# Output of a DFT surrogate for possibly hypothetical materials (not simulated directly)

## Pb2MoVO6 (I4mm)
ML-r2SCAN+U shifted to the HSE06 gap results
birefringence Δn at long wavelengths: 0.084

## Rb5AgSb2 (Pca21)
ML-r2SCAN+rVV10 shifted to the HSE06 gap results
birefringence Δn at long wavelengths: 0.39

## Te4H5Se4N2Cl (P-1)
ML-r2SCAN+rVV10 shifted to the HSE06 gap results
birefringence Δn at long wavelengths: 0.66

## Rb6Bi4O9 (P-1)
ML-r2SCAN shifted to the HSE06 gap results
birefringence Δn at long wavelengths: 0.071

## CuS3Br (Pmna)
ML-r2SCAN shifted to the HSE06 gap results
birefringence Δn at long wavelengths: 0.42

## Fr3Ba2V3CrSbO14 (P21/c)
ML-r2SCAN+U shifted to the HSE06 gap results
birefringence Δn at long wavelengths: 0.045

## Sn2IBr3 (C2/m)
ML-r2SCAN+rVV10 shifted to the HSE06 gap results
birefringence Δn at long wavelengths: 0.117

## Ag2H13PtC8N15 (C2/c)
ML-r2SCAN+rVV10 shifted to the HSE06 gap results
birefringence Δn at long wavelengths: 0.203

## SrAgInS3 (P21/m)
ML-r2SCAN shifted to the HSE06 gap results
birefringence Δn at long wavelengths: 0.071

## MgBr2 (P-3m1)
ML-r2SCAN shifted to the HSE06 gap + SOC results
birefringence Δn at long wavelengths: 0.0226

## SrLa2Ga2O7 (I4/mmm)
ML-r2SCAN shifted to the HSE06 gap results
birefringence Δn at long wavelengths: 0.0263

## VIn3Fe2Br4O8 (C2/c)
ML-r2SCAN+U shifted to the HSE06 gap results
birefringence Δn at long wavelengths: 0.139

## C15H11ClO4 (P21)
ML-r2SCAN+rVV10 shifted to the HSE06 gap results
birefringence Δn at long wavelengths: 0.28

## K6Ba6AlIn6P17 (P2/c)
ML-r2SCAN shifted to the HSE06 gap results
birefringence Δn at long wavelengths: 0.181

## C2H7N4OI (P-1)
ML-r2SCAN+rVV10 shifted to the HSE06 gap results
birefringence Δn at long wavelengths: 0.228

## MgHf3In5O16 (Pnma)
ML-r2SCAN+U shifted to the HSE06 gap results
birefringence Δn at long wavelengths: 0.190

## MgPb2(PO4)2 (P2221)
ML-r2SCAN shifted to the HSE06 gap results
birefringence Δn at long wavelengths: 0.0135

## Y2O2(TeO4) (I41/acd)
ML-r2SCAN shifted to the HSE06 gap results
birefringence Δn at long wavelengths: 0.028

## Y3BiAt2Br10 (P-1)
ML-r2SCAN+rVV10 shifted to the HSE06 gap results
birefringence Δn at long wavelengths: 0.104

## NASICON-type NaHf2(AsO4)3
ML-r2SCAN shifted to the HSE06 gap results
birefringence Δn at long wavelengths: 0.0195

## C6H14Cl3N2TlO8 (P-1)
ML-r2SCAN+rVV10 shifted to the HSE06 gap results
birefringence Δn at long wavelengths: 0.116

## LiPu3Cl8 (C2/m)
ML-r2SCAN+rVV10 shifted to the HSE06 gap results
birefringence Δn at long wavelengths: 0.37

## RbKAc2Cl8 (R-3)
ML-r2SCAN+rVV10 shifted to the HSE06 gap results
birefringence Δn at long wavelengths: 0.0152

## CsBiCl14 (P1)
ML-r2SCAN+rVV10 shifted to the HSE06 gap results
birefringence Δn at long wavelengths: 0.28